Surrogate-model predictions

1. cubic BAs [F-43m], Sc_B-W_B complex: ML-estimated HSE06 complex binding energy for total charge +3 0.1 eV
2. wurtzite GaN, nearest-neighbour configuration of one Br atom in place of a host N atom and the Ga monovacancy: ML-HSE06 stabilization energy of the pair in Br_N(+2) + v_Ga(-3) → Br_N–v_Ga(-1) 4.77 eV
3. 4H-SiC [P63mc], complex of P in place of one C atom and an extra, interstitial K atom: ML-HSE06 binding energy associated with P_C(+1) + K_i(+1) → P_C–K_i(+2) -0.35 eV
4. silicon, 1NN complex of Pt at a site normally held by Si with Ge substituting for Si: ML-HSE06 binding energy (positive if they attract) (Fermi level at the valence band's top) 0.01 eV
5. rutile GeO2, Ca on Ge's site next to a vacancy of Ge: surrogate HSE06 binding energy of the pair in charge state -1 2.05 eV
6. Hf0.5Zr0.5O2 in hafnia's polar orthorhombic form, with Hf and Zr in alternate (001) planes, C_O substitution paired with Sr on the Hf site: surrogate HSE06 stabilization energy of the pair in C_O(+6) + Sr_Hf(-2) → C_O–Sr_Hf(+4) 2.81 eV
7. InGaZnO4 [P2/m], Mg on Ga's site next to Zr on Ga's site, an ordered alloy: surrogate HSE06 binding energy with the Fermi level at the valence band's top 0.12 eV
8. m-ZrO2, substitutional Ba on the Zr sublattice next to an extra, interstitial Mn atom: estimated HSE06 binding energy (attraction positive) for Ba_Zr(-2) + Mn_i(+2) → Ba_Zr–Mn_i(0) 1.25 eV
9. rock-salt MgO, one F atom in an interstitial position and interstitial Co on neighbouring sites: ML-estimated HSE06 binding energy (positive if they attract) (Co_i(+2) + F_i(-1) → Co_i–F_i(+1)) 1.23 eV
10. ceria (CeO2) [Fm-3m], Fe substituting for Ce as a nearest neighbour of interstitial N: estimated HSE06 defect-pair binding energy for Fe_Ce(0) + N_i(+2) → Fe_Ce–N_i(+2) 1.4 eV
11. zinc-blende CdTe [F-43m], Na on Cd's site next to interstitial Ni: ML-HSE06 charge-neutral pair binding energy 1.08 eV
12. alpha-SnO [P4/nmm], single Cu interstitial and an extra H atom between lattice sites side by side: ML-predicted HSE06 neutral complex dissociation energy -0.04 eV
13. α-quartz SiO2 [P3221], nearest-neighbor pair of a Cu_i interstitial and phosphorus replacing a silicon atom: ML-HSE06 binding energy for E_F pinned at the valence band's top -2.03 eV
14. β-Ga2O3, one Cr atom in an interstitial position with Cr at an interstitial site as its nearest neighbour: estimated HSE06 binding energy when E_F lies at mid-gap -0.82 eV
15. In0.5Ga0.5As, with In and Ga in alternate (001) planes (the real alloy is mostly random), substitutional Ge on the In sublattice next to interstitial Ni: ML-predicted HSE06 binding energy for E_F pinned at the conduction band's bottom 0.11 eV
16. bixbyite In2O3, complex of Be at a site normally held by In and an extra Fe atom between lattice sites at nearest-neighbour separation: ML-HSE06 binding energy for E_F pinned at the conduction band's bottom 1.26 eV
17. rutile SnO2 [P42/mnm], In_Sn-Mg_Sn complex: estimated HSE06 binding energy evaluated at mid-gap -0.15 eV
18. α-Al2O3 [R-3c], first-neighbour pair formed by the Na-on-Al substitution and Cl occupying one O site: ML-predicted HSE06 energy gain upon Cl_O(+1) + Na_Al(-2) → Cl_O–Na_Al(-1) 1.58 eV
19. bulk 2H-WSe2, substitutional iron on the tungsten sublattice next to a Lu_W substitution: ML-estimated HSE06 binding energy when E_F lies at mid-gap 0.17 eV
20. hafnon (HfSiO4), complex of a vacancy on the Hf sublattice and substitutional Sc on the Si site at nearest-neighbour separation: ML-predicted HSE06 binding energy (positive if they attract) (Sc_Si(0) + v_Hf(+2) → Sc_Si–v_Hf(+2)) 1.52 eV
21. diamond-cubic Ge, substitutional Mg on the Ge site directly beside an interstitial Li atom: ML-estimated HSE06 binding energy (positive if they attract) (Mg_Ge(-2) + Li_i(+1) → Mg_Ge–Li_i(-1)) 0.71 eV
22. bulk 2H-WS2, complex of phosphorus substituting for sulfur and a carbon interstitial: ML-HSE06 binding energy of the -1 complex 0.99 eV
23. cubic Sc2O3 [Ia-3], Ga on Sc's site next to P on O's site: ML-predicted HSE06 binding energy of the +3 complex 1.75 eV
24. monoclinic HfO2, Mg on the Hf sublattice in the first coordination shell of one Be atom in place of a host Hf atom: ML-predicted HSE06 binding energy (positive if they attract) (Be_Hf(+1) + Mg_Hf(0) → Be_Hf–Mg_Hf(+1)) 1.31 eV
25. zinc-blende AlAs [F-43m], first-neighbour pair formed by the Mn_i defect and Ti on the Al sublattice: ML-estimated HSE06 pair binding energy (Ti_Al(-1) + Mn_i(0) → Ti_Al–Mn_i(-1)) 0.57 eV
26. β-Si3N4, Li at a Si site paired with a vacant Si site: ML-estimated HSE06 binding energy (positive if they attract) (Li_Si(-1) + v_Si(-2) → Li_Si–v_Si(-3)) 0.49 eV
27. zinc-blende GaAs, F_i defect immediately neighbouring La substituting for Ga: ML-predicted HSE06 binding energy of the pair in charge state +1 0.39 eV
28. wurtzite ZnO [P63mc], Nb in place of one Zn atom paired with Ti in place of one Zn atom: estimated HSE06 energy gain upon Nb_Zn(+1) + Ti_Zn(+1) → Nb_Zn–Ti_Zn(+2) -0.35 eV
29. hexagonal La2O3, C on O's site next to interstitial O: estimated HSE06 complex binding energy for total charge +2 3.27 eV
30. zinc-blende ZnS [F-43m], Ti substituting for Zn beside Ge replacing a Zn atom: ML-HSE06 binding energy (positive if they attract) (Ge_Zn(+2) + Ti_Zn(+2) → Ge_Zn–Ti_Zn(+4)) -1.62 eV
31. tetragonal SrTiO3 [I4/mcm], complex of one Al atom in place of a host Sr atom and C at a site normally held by O at nearest-neighbour separation: ML-predicted HSE06 binding energy of the complex formed via Al_Sr(+1) + C_O(+6) → Al_Sr–C_O(+7) 1.03 eV
32. h-BN [P63/mmc], substitutional Hf on the B sublattice beside Al substituting for B: ML-estimated HSE06 binding energy (positive if they attract) (Fermi level at the conduction band's bottom) 0.36 eV